A fitted model's guesses for known or invented materials (not first-principles results):

| Crystal | Symmetry | Method | Reflectance (450 nm) [%] |
|---|---|---|---|
| Ti$_2$PtBe | Pmmn, orthorhombic | ML-r2SCAN | 49.4 |
| Y$_4$AlZn$_4$Cd$_9$In$_8$ | P2$_1$/m, monoclinic | ML-r2SCAN | 66.5 |
| Zr4Au2C3 | P-3m1 | ML-r2SCAN | 42.4 |
| Ba$_2$Mn$_2$Ni$_3$GePt$_2$ | Imm2, orthorhombic | ML-r2SCAN | 47.1 |
| Sc$_3$V$_4$Cu$_3$B$_3$Ir$_2$ | P3m1, trigonal | ML-r2SCAN | 52.0 |
| Zr$_2$Al | I4/mcm, tetragonal | ML-r2SCAN | 52.4 |
| PrW$_4$Si$_2$ | Cmmm, orthorhombic | ML-r2SCAN | 51.2 |
| HfTa$_2$Ga$_2$ | P4/mbm, tetragonal | ML-r2SCAN | 44.4 |
| V$_{15}$Zn$_6$Hg$_4$Te$_2$Se$_3$ | Cmmm, orthorhombic | ML-r2SCAN | 49.6 |
| Ba$_2$Au$_3$Ga$_4$Al | P$\bar{4}$m2, tetragonal | ML-r2SCAN | 51.9 |
| Y$_8$Ag$_2$GePt$_2$Rh$_4$ | R3m, rhombohedral | ML-r2SCAN | 39.1 |
| Sc2RuSnC | P4/mmm | ML-r2SCAN | 45.9 |
| W$_5$Al$_3$ | P1, triclinic | ML-r2SCAN | 51.2 |
| ThSn | Pnma, orthorhombic | ML-r2SCAN | 47.9 |
| BaAu2Si2 | I4/mmm | ML-r2SCAN | 47.2 |
| Ba$_{10}$Mg$_3$Zn$_2$Re$_5$O$_{30}$ | I4/m, tetragonal | ML-r2SCAN | 17.4 |